Estimates for ideal, clean interfaces

With ML-r2SCAN+rVV10, we obtain for α-Ti<sub>3</sub>SiC<sub>2</sub>(0001) on an orthorhombic Ru<sub>5</sub>Si<sub>3</sub>(100) substrate a work of separation (WoS) of 5.2 J m-2.
With ML-r2SCAN+rVV10, we obtain for Fm-3m Co2MnSn(111) on Pnma PtSi(101) a work of separation (WoS) of 3.71 J m-2.
Calculations on trigonal ZrS<sub>2</sub>(0001) on a rhombohedral Sb<sub>2</sub>Te<sub>3</sub>(0001) substrate with ML-r2SCAN+rVV10 yield a work of separation (WoS) of 0.26 J m-2.
Calculations on L12 PaIr<sub>3</sub>(100) on a hexagonal Tb(10-10) substrate with ML-r2SCAN+rVV10 yield a work of separation (WoS) of 5.03 J m-2.
Calculations on I4/mmm TaNi2(110) on Pbam Ru5Si3(110) with ML-r2SCAN+rVV10 yield a work of separation (WoS) of 4.81 J m-2.
With ML-r2SCAN+rVV10, we obtain for body-centered cubic Li(110) on a zinc-blende BN(100) substrate (remark: this method failed a lab check: work of separation) a work of separation (WoS) of 2.58 J m-2.
With ML-r2SCAN+rVV10, we obtain for rhombohedral NaLuS<sub>2</sub>(10-14) on a tetragonal BaWO<sub>4</sub>(001) substrate a work of separation (WoS) of 0.92 J m-2.
Calculations on Pm-3m BaNbO3(111) on R-3 NaBiO3(0001) with ML-r2SCAN+rVV10 (remark: this method failed a lab check: work of separation) yield a work of separation (WoS) of 6.86 J m-2.
Calculations on tetragonal MoSi<sub>2</sub>(101) on a rhombohedral KLaS<sub>2</sub>(10-11) substrate with ML-r2SCAN+rVV10 (remark: this method failed a lab check: work of separation) yield a work of separation (WoS) of 0.9 J m-2.
Calculations on tetragonal LuPO<sub>4</sub>(110) on a hexagonal MoSe<sub>2</sub>(0001) substrate with ML-r2SCAN+rVV10 yield a work of separation (WoS) of 0.32 J m-2.
With ML-r2SCAN+rVV10, we obtain for Ibam V6Si5(010) on Fm-3m Al(100) a work of separation (WoS) of 3.03 J m-2.
Calculations on cubic LaS(100) on a hexagonal Re(0001) substrate with ML-r2SCAN+rVV10 yield a work of separation (WoS) of 2.06 J m-2.
Calculations on P-4m2 HgCdTe2(100) [zincblende (110)] on R-3c LaAlO3(10-14) with ML-r2SCAN+rVV10 yield a work of separation (WoS) of 0.57 J m-2.
Calculations on Os(0001)/W<sub>2</sub>C(111) with ML-r2SCAN+rVV10 (remark: this method has passed no lab check, and failed one on pairs that react) yield an interfacial cleavage energy of 4.4 J m-2.
Calculations on Pb(001)/V-terminated V<sub>3</sub>Si(111) with ML-r2SCAN+rVV10 (remark: this method has passed no lab check, and failed one on pairs that react) yield an interfacial cleavage energy of 2.27 J m-2.
With ML-r2SCAN+rVV10, we obtain for cubic Mo<sub>3</sub>Ge(110) on a rhombohedral Ni<sub>3</sub>Se<sub>2</sub>(10-11) substrate a work of separation (WoS) of 3.05 J m-2.
With ML-r2SCAN+rVV10, we obtain for rutile-type IrO<sub>2</sub>(110) on an orthorhombic Ir<sub>2</sub>Si(001) substrate a work of separation (WoS) of 2.49 J m-2.
Calculations on face-centered cubic Ac(100) on a cubic FeCo(110) substrate with ML-r2SCAN+rVV10 yield a work of separation (WoS) of 2.77 J m-2.
With ML-r2SCAN+rVV10, we obtain for cubic GaAs(100) on a tetragonal Ba<sub>3</sub>In<sub>2</sub>O<sub>6</sub>(001) substrate a work of separation (WoS) of 1.02 J m-2.
Calculations on P6/mmm La10Si8O3(10-10) on P4/mbm V3B2(100) with ML-r2SCAN+rVV10 yield a work of separation (WoS) of 3.36 J m-2.
With ML-r2SCAN+rVV10, we obtain for hexagonal Zr<sub>5</sub>Al<sub>3</sub>C(10-10) on an orthorhombic inverse perovskite Sr<sub>3</sub>SiO(100) substrate (remark: this method failed a lab check: work of separation) a work of separation (WoS) of 1.21 J m-2.
With ML-r2SCAN+rVV10, we obtain for R-3m Sr2NI(0001) on Fm-3m Cs2PtCl6(111) a work of separation (WoS) of 0.13 J m-2.
With ML-r2SCAN+rVV10, we obtain for trigonal PtSe<sub>2</sub>(0001) on a L12 Ni<sub>3</sub>Si(111) substrate a work of separation (WoS) of 1.42 J m-2.
With ML-r2SCAN+rVV10, we obtain for hexagonal MoP(0001) on a rhombohedral Bi<sub>2</sub>GeTe<sub>4</sub>(0001) substrate (remark: this method failed a lab check: work of separation) a work of separation (WoS) of 2.74 J m-2.
With ML-r2SCAN+rVV10, we obtain for orthorhombic PdGe(011) on a tetragonal Pt<sub>2</sub>Si(101) substrate a work of separation (WoS) of 2.11 J m-2.
With ML-r2SCAN+rVV10, we obtain for face-centered cubic Al(100) on a cubic ZnTe(100) substrate (remark: this method failed a lab check: work of separation) a work of separation (WoS) of 0.68 J m-2.
Calculations on cubic SrPd<sub>2</sub>(111) on a tetragonal MnPd(001) substrate with ML-r2SCAN+rVV10 yield a work of separation (WoS) of 2.22 J m-2.
With ML-r2SCAN+rVV10, we obtain for hexagonal Nb<sub>2</sub>AlC(0001) on a tetragonal Pd<sub>4</sub>S(110) substrate a work of separation (WoS) of 5 J m-2.
Calculations on hexagonal MgB<sub>2</sub>(10-10) on a monoclinic Y<sub>2</sub>Si<sub>2</sub>O<sub>7</sub>(010) substrate with ML-r2SCAN+rVV10 (remark: this method failed a lab check: work of separation) yield a work of separation (WoS) of 1.87 J m-2.
Calculations on orthorhombic SrZnO<sub>2</sub>(001) on an orthorhombic BaPdS<sub>2</sub>(010) substrate with ML-r2SCAN+rVV10 yield a work of separation (WoS) of 1.19 J m-2.
Calculations on orthorhombic BaCu<sub>2</sub>S<sub>2</sub>(100) on a TiO<sub>2</sub>(101) (I4<sub>1</sub>/amd) substrate with ML-r2SCAN+rVV10 yield a work of separation (WoS) of 0.88 J m-2.
Calculations on antifluorite Ir<sub>2</sub>P(111) on a rhombohedral CdCl<sub>2</sub>(0001) substrate with ML-r2SCAN+rVV10 (remark: this method failed a lab check: work of separation) yield a work of separation (WoS) of 0.42 J m-2.